Estimates for ideal, clean interfaces

Crystal, Method, Remark, Result
Ccce AuSn4(001) on Fm-3m Rh(110), estimated r2SCAN+rVV10, -, work of separation (WoS) 3.45 J/m^2
rock-salt PaN(100)/hexagonal Hf2S(0001) junction, estimated r2SCAN+rVV10, -, work of separation (WoS) 2.72 J/m^2
CsCl-type YbIn(100)/cubic YSe(100) junction, estimated r2SCAN+rVV10, -, work of separation (WoS) 1.27 J/m^2
tetragonal BaNb4O6(001)/hexagonal Cr2AlC(10-10) junction, estimated r2SCAN+rVV10, -, work of separation (WoS) 1.29 J/m^2
tetragonal HfSiS(001)/4H-CdBr2(0001) junction, estimated r2SCAN+rVV10, this method failed a lab check: work of separation, work of separation (WoS) 0.28 J/m^2
fcc Pt(100)/rhombohedral Al4C3(0001) junction, estimated r2SCAN+rVV10, this method failed a lab check: work of separation, work of separation (WoS) 2.9 J/m^2
β-Mo2N(101)/tetragonal Cu2CdSiTe4(001) junction, estimated r2SCAN+rVV10, this method failed a lab check: work of separation, work of separation (WoS) 2.8 J/m^2
hexagonal TlInS2(0001)/tetragonal CuGaSe2(101) junction, estimated r2SCAN+rVV10, -, work of separation (WoS) 0.34 J/m^2
Pm-3m TaIr3(111) on Pm-3m CsPbF3(110), estimated r2SCAN+rVV10, this method failed a lab check: work of separation, work of separation (WoS) 1.15 J/m^2
trigonal Co2AlSi2(11-20)/orthorhombic Ca3SiO(001) junction, estimated r2SCAN+rVV10, this method failed a lab check: work of separation, work of separation (WoS) 1.63 J/m^2
cubic TmMg(100)/fcc Pd(111) junction, estimated r2SCAN+rVV10, -, work of separation (WoS) 4.51 J/m^2
cubic TiRu(100)/hexagonal TiB2(0001) junction, estimated r2SCAN+rVV10, -, work of separation (WoS) 6 J/m^2
P-3m1 Mg3Sb2(10-11) on Cmce Bi2TeO6(110), estimated r2SCAN+rVV10, -, work of separation (WoS) 1.65 J/m^2
Cu(111) on TiO2(001) (brookite structure), estimated r2SCAN+rVV10, this method failed a lab check: a work of adhesion's change between two substrates, interfacial cleavage energy 1.12 J/m^2
Sc(0001)/VC(110) interface, estimated r2SCAN+rVV10, "this method has passed no lab check, and failed one on pairs that react", interfacial cleavage energy 5.29 J/m^2
fcc Cu(110)/orthorhombic BaCO3(001) junction, estimated r2SCAN+rVV10, this method failed a lab check: work of separation, work of separation (WoS) 0.5 J/m^2
Cu(001) on YVO4(110) (zircon structure), estimated r2SCAN+rVV10, this method failed a lab check: a work of adhesion's change between two substrates, interfacial cleavage energy 0.85 J/m^2
Hf(0001)/rutile-type TiO2(110) interface, estimated r2SCAN+rVV10, this method failed a lab check: a work of adhesion's change between two substrates, interfacial cleavage energy 3.16 J/m^2
hexagonal WN(10-10)/orthorhombic Bi2TeO5(100) junction, estimated r2SCAN+rVV10, this method failed a lab check: work of separation, work of separation (WoS) 0.7 J/m^2
monoclinic TaSe3(001)/fcc Rh(111) junction, estimated r2SCAN+rVV10, -, work of separation (WoS) 1.89 J/m^2
perovskite GdScO3(110)/monoclinic YTaO4(001) junction, estimated r2SCAN+rVV10, -, work of separation (WoS) 2.17 J/m^2
I41md NbP(001) on Pnma NiSi(011), estimated r2SCAN+rVV10, -, work of separation (WoS) 4.04 J/m^2
ZrSi2-type HfGe2(021)/monoclinic Ga2Se3(010) junction, estimated r2SCAN+rVV10, this method failed a lab check: work of separation, work of separation (WoS) 0.72 J/m^2
TaN(10-10) (P-6m2)/monoclinic Nb2O5(100) junction, estimated r2SCAN+rVV10, this method failed a lab check: work of separation, work of separation (WoS) 1.33 J/m^2